LiAl3(SO4)2(OH)6 (R-3m) was studied in ML-r2SCAN, where its vibrational contribution to the free energy at 50 K equals 147.3 meV/atom. trigonal B$_2$BaBe$_2$FKO$_6$ (P-31c) was studied in ML-r2SCAN, where its vibrational contribution to the free energy at 50 K equals 96.4 meV/atom.